At the ML-r2SCAN+SOC level, C₁₄H₁₄ClN in P1̄ shows a valence-band spin-splitting constant of 0.0000 eV Å.